Estimated by a model fitted to DFT

monoclinic hafnium dioxide (P21/c), Co_i-v_O associate
functional: ML-estimated HSE06
complex binding energy (positive if bound) for (v_O-Co_i)^{••••} from v_O^{••} + Co_i^{••}: -0.61 eV